Please note that all values here are machine-learned estimates of the indicated method's results, not actual calculations or measurements. Some random noise has been added.

Method: ML-r2SCAN; property: solute segregation energy (energy with the dopant at its preferred interface site less that with it in the semiconductor); structure: the Zn_i defect at the buried interface of Cr (bcc)-covered SiGe(001) (remark: an idealized interface); value: -2.13 eV.
With ML-r2SCAN, the interfacial dopant segregation energy for P substituting for Si at the interface between Ni4B3 and Si(001) (remark: an idealized interface) is about -0.87 eV.
Here the segregation energy (final minus initial energy as the dopant leaves the semiconductor interior for the best interface site) for a substitutional As atom in the interfacial region of Gd/Si(001) (remark: an idealized interface) is given by ML-r2SCAN as -2.3 eV.
In the case of substitutional Bi on the Ge site at an interface site in the Na/Ge(110) stack (remark: an idealized interface), the solute segregation energy (energy with the dopant at its preferred interface site less that with it in the semiconductor) from ML-r2SCAN is -1.6 eV.
The ML-r2SCAN prediction for the interfacial segregation energy of an extra B atom between lattice sites where amorphous Hf0.6Mg0.4O1.6 meets Si(001) (remark: an idealized interface; a learned potential made the glass) is about -1.8 eV.
According to ML-r2SCAN, the best-site segregation energy for Sb on the Si sublattice placed at the Sr5Si3-on-SiGe(001) interface (remark: an idealized interface) equals -1.8 eV.
In this work, the dopant segregation energy (positive if the dopant prefers the semiconductor interior to every interface site) for the Pd_i defect at the WSi2 (MoSi2 type)/SiGe(110) interface (remark: an idealized interface) at the ML-r2SCAN level is -1.6 eV.
The ML-r2SCAN data give the segregation energy (dopant energy at the best interface site minus that inside the semiconductor) for interstitial Pt at the interface of Er5Si3 on Ge(001) (remark: an idealized interface) as -3.34 eV.
Within ML-r2SCAN, the best-site segregation energy for the RhGe/Ge(001) heterointerface hosting Se substituting for Ge (remark: an idealized interface) comes to -2.88 eV.
Our ML-r2SCAN estimate of the segregation energy (negative when the best interface site is more stable than a site inside the semiconductor) for B on a host lattice site located at the SiGe(001)/Yb3Si5 boundary (remark: an idealized interface) is -0.9 eV.
If you need the bulk-to-interface transfer energy (dopant energy at the best interface site minus that in the semiconductor) for one As atom in place of a host Ge atom sitting between the RhSi (FeSi type) film and the Ge(001) surface (remark: an idealized interface), ML-r2SCAN gives -1.3 eV.
At the ML-r2SCAN level, the segregation energy for interstitial Pd at the interface of Ge(001) with an overlayer of Pt3Si (remark: an idealized interface) is -2.29 eV.
The entry for the Te_Ge substitutional defect at the junction of CuZn and Ge(111) (remark: an idealized interface) records the ML-r2SCAN solute segregation energy (energy with the dopant at its preferred interface site less that with it in the semiconductor) as -0.69 eV.
